Estimates, from a fitted model

For each compound: ML-estimated lattice constant a [ångströms]; ML-estimated melting point T_m [K]; ML-estimated Debye temperature [K]
Pr₀.₅₅Ti₀.₄₅ (No. 194) is 5.48 1143 189
Cu₁.₆₂Ag₀.₁₈S (No. 166) is 5.32 1152 256
BaLaVO₅ (No. 152) is 6.9 1756 339
FeSnV₃S₁₁ (No. 167) is 8.9 1078 287
AgAsRh (No. 189) is 7.1 1263 249
EuSn2Au2 (I4/mmm) is 4.60 1185 156
SrCu3Ge4S12 (Im-3) is 9.0 1010 281
Y3GaN (Pm-3m) is 4.68 1995 390
Rb2TeBr3.78H2.22 (Fm-3m) is 9.7 505 122
Au13Rh3 (R-3c) is 4.98 1246 180
SrMnSbF (No. 129) is 4.31 1405 252
P₆Ge₃Cu₃Si₂ (No. 217) is 8.8 1125 403
Sr₃Si₄Cu₈ (No. 186) is 4.54 1209 309
FeAg₂GeSe₄ (No. 121) is 5.83 961 191
Na₃Zn₄P₃H₁₂O₁₉ (No. 161) is 10.0 798 400
TbHoGe (P-62m) is 5.18 2063 266